Learned estimates of DFT results for known or invented materials:

ML-DFT (r2SCAN) predicts that Ti2GeC in P6_3/mmc (remark: without LO-TO splitting) has a highest zone-center phonon frequency of 643 cm-1.
ML-DFT (r2SCAN) gives Bi2(SO4)(CO3)2 in C2/c (remark: without LO-TO splitting) a highest zone-center phonon frequency of 1523 cm-1.
ML-r2SCAN+rVV10 predicts that Sc3Zn4In4SnTe12 in P-1 (remark: without LO-TO splitting) has a highest zone-center phonon frequency of 225 cm-1.
ML-DFT (r2SCAN) predicts that ZrCr3N4 in Cmmm (remark: without LO-TO splitting) has a highest zone-center phonon frequency of 658 cm-1.
ML-r2SCAN+rVV10 gives Al5InGaAg3S12 in Pmn2_1 (remark: without LO-TO splitting) a highest zone-center phonon frequency of 510 cm-1.
ML-r2SCAN+rVV10 gives Bi3Te4Se2 in P-31m (remark: without LO-TO splitting) a highest zone-center phonon frequency of 168 cm-1.
ML-r2SCAN+rVV10 predicts that YIn2Te4 in R-3m (remark: without LO-TO splitting) has a highest zone-center phonon frequency of 187 cm-1.
ML-DFT (r2SCAN) gives Sr2Nb2O7 in C2/m (remark: without LO-TO splitting) a highest zone-center phonon frequency of 885 cm-1.